Q: What does ML-r2SCAN give for Ca2MnRh4B4 in #69?
A: The single-crystal elastic constant C11 is 309 GPa.

Task: estimate the ML-r2SCAN shifted to the HSE06 gap result for CsScSiO4 in #63.
Answer: index of refraction along c at a wavelength of 589 nm 1.75

Task: estimate the ML-r2SCAN result for Mg2HfRh4Ga in P4/mmm.
Answer: Im ε_inter at ħω = 1.5 eV 24.7

Task: estimate the ML-r2SCAN result for BaMo2Ge2 in #139.
Answer: min(E_non-FM) − E_FM -1 meV per magnetic atom

Q: What does ML-r2SCAN give for Pd4Si in #87?
A: The free-carrier plasma energy without interband screening is 5.91 eV.

Task: estimate the ML-r2SCAN result for Tm3Ni6Os2 in #229.
Answer: reflectivity at 633 nm 65.9 %

Task: estimate the ML-r2SCAN result for In3H3Rh2Se2F8 in #14.
Answer: volume 14.6 Å³ per atom

Q: What does ML-r2SCAN give for Ca6Ag2Sb in #1?
A: The Pugh ratio (K/G) is 2.22.

Q: What does ML-r2SCAN give for KY3In6Cu6B6 in #176?
A: The abs. cross section per particle volume (small sphere in water, 700–1350 nm) is 5.29 μm²/μm³.

Task: estimate the ML-r2SCAN result for IrGeS in #53.
Answer: effective LO phonon energy ħω_LO 32.2 meV

Task: estimate the ML-r2SCAN+U result for SnAs2WO8 in #65.
Answer: predicted a_V (lowest direct gap) 2.06 eV

Q: What does ML-r2SCAN+rVV10 give for hexagonal Si3N4(0001) on an orthorhombic K2PtS2(011) substrate?
A: The potential step due to the interface dipole is 3.02 eV.